Estimated by a model fitted to DFT

When P63/mmc Lu(10-10) on P63/mmc La(0001) is calculated with ML-estimated r2SCAN+rVV10, the interfacial work of separation is 2.1 J m⁻².

We ran ML-estimated r2SCAN+rVV10 on Fm-3m Au(110) on Pnma TiSi(110) and found that its interfacial work of separation is 2.8 J m⁻².

When Be(0001) in contact with corundum-structured Al2O3(01−12) is calculated with ML-estimated r2SCAN+rVV10 (remark: this method failed a lab check: a work of adhesion's change between two substrates), the interfacial work of separation is 1.2 J m⁻².

When I4/mmm WSi2(110) on I4/mmm Ca4As2O(101) is calculated with ML-estimated r2SCAN+rVV10 (remark: this method failed a lab check: work of separation), the interfacial work of separation is 1.6 J m⁻².